Crystal	Space group	Theory	Remark	Result
V3Ir on AlAs(001)	-	ML-r²SCAN	-	interfacial energy per unit area (γ_int) 1.46 J/m²
a-Al0.81Mg0.19O0.432N0.648	-	ML-r²SCAN with HSE06's shift	a learned potential made the glass; this method failed a lab check	predicted optical gap E_opt from Tauc extrapolation 3.84 eV
LaCrO4	P21/c	ML-r²SCAN+U	-	modulus of elasticity in shear 42.9 GPa
amorphous Si0.6C0.4O2/1L-WS2 insulator-semiconductor interface	-	ML-r²SCAN with hybrid band edges	a learned potential made the glass; this method failed a lab check	conduction-band offset ΔEc (Si0.6C0.4O2 relative to WS2) 2.87 eV